Calculated results with some random noise added

According to approximate HSE, a defect pair of a nitrogen dopant on an oxygen site and a scandium dopant on a zirconium site (N_O–Sc_Zr) in monoclinic zirconium oxide (space group No. 14) (remark: N_O–Sc_Zr(+4) may not be converged; the host may rearrange around N_O–Sc_Zr(+3)) has a transition level ε(4+/3+) measured from the VBM of 1.36 eV.

According to approximate HSE, a defect pair of a germanium dopant on an aluminum site and a magnesium dopant on an aluminum site (Ge_Al–Mg_Al) in aluminum nitride (AlN) has a transition level ε(0/2-) measured from the VBM of 5.46 eV.

At the approximate HSE level, Nb on Hf's site next to a vacancy of Hf in monoclinic HfO2 (space group P21/c) (remark: Nb_Hf–v_Hf(-4) may not be converged; Nb_Hf–v_Hf(-5) may not be converged; Nb_Hf–v_Hf can rearrange into a lower defect; at or just beyond a band edge in HSE06) shows a transition level ε(4-/5-) measured from the VBM of 5.5 eV.

According to approximate HSE, a defect pair of a carbon dopant on an oxygen site and an yttrium dopant on an aluminum site (C_O–Y_Al) in α-aluminium oxide (remark: the host may rearrange around C_O–Y_Al(+2)) has a transition level ε(2+/1+) measured from the VBM of 3.25 eV.

According to approximate HSE, Al on La's site next to Sr on La's site in hexagonal La2O3 (space group P-3m1) has a transition level ε(0/1-) measured from the VBM of 1.08 eV.

According to approximate HSE, a defect pair of an indium dopant on a gallium site and a missing nitrogen atom (In_Ga–v_N) in gallium(III) nitride (GaN) has a transition level ε(2+/1+) measured from the VBM of -0.06 eV.

According to approximate HSE, a defect pair of a tin dopant on an indium site and a missing gallium atom (Sn_In–v_Ga) in IGZO (InGaZnO4) (space group No. 10) (modeled as an ordered alloy) (remark: Sn_In–v_Ga(+3) can rearrange into a lower defect; the host may rearrange around Sn_In–v_Ga(+3); Sn_In–v_Ga(+2) can rearrange into a lower defect; the host may rearrange around Sn_In–v_Ga(+2)) has a transition level ε(3+/2+) measured from the VBM of -0.04 eV.

At the approximate HSE level, a defect pair of a boron dopant on a carbon site and a boron dopant on a silicon site (B_C–B_Si) in 4H-silicon carbide shows a transition level ε(0/1-) measured from the VBM of 1.51 eV.

At the approximate HSE level, a defect pair of a carbon dopant on a phosphorus site and a cadmium dopant on an indium site (C_P–Cd_In) in indium(III) phosphide (InP) (remark: C_P–Cd_In can rearrange into a lower defect) shows a transition level ε(1-/2-) measured from the VBM of 0.47 eV.

According to approximate HSE, a defect pair of a phosphorus dopant on a silicon site and a titanium dopant on a silicon site (P_Si–Ti_Si) in beta-silicon nitride (space group No. 176) (remark: some electrons of P_Si–Ti_Si(-4) may be the host's own; P_Si–Ti_Si(-4) may not be converged; some electrons of P_Si–Ti_Si(-5) may be the host's own; P_Si–Ti_Si(-5) may not be converged) has a transition level ε(4-/5-) measured from the VBM of 5.44 eV.

At the approximate HSE level, a defect pair of a lanthanum dopant on a zirconium site and a missing oxygen atom (La_Zr–v_O) in ordered Hf0.5Zr0.5O2 (space group No. 7) (modeled as an ordered alloy) shows a transition level ε(1+/0) measured from the VBM of 4.28 eV.